Approximate values from a learned model (not first-principles results).

monoclinic Sr₂CuGe₃ in Cm, monoclinic | ML-r2SCAN | Im(ε) at 633 nm 17
Y2PdPt3Co4 in P-4m2 | ML-r2SCAN | Im(ε) at 633 nm 21
trigonal La₃Y₂In₂AgSn₂ in P3m1, trigonal | ML-r2SCAN | Im(ε) at 633 nm 18
monoclinic Ba₃YAlGe₄ in Cm, monoclinic | ML-r2SCAN | Im(ε) at 633 nm 13
Sr2NiIn2Sb4 in I4/mmm | ML-r2SCAN | Im(ε) at 633 nm 17
orthorhombic Ta₂Al₁₁Co₃Pt₁₈ in Cmcm, orthorhombic | ML-r2SCAN | Im(ε) at 633 nm 22
tetragonal Ag₂ZnPt in P4mm, tetragonal | ML-r2SCAN | Im(ε) at 633 nm 11
TiNi6Ge in P4/mmm | ML-r2SCAN | Im(ε) at 633 nm 34